A fitted model's guesses for materials that may not exist (not simulated directly).

ML-r²SCAN+rVV10 run on I4/mmm VNi3 (001)/Ia-3 La2O3 (110) junction finished: shortest distance across the interface = 1.8 angstrom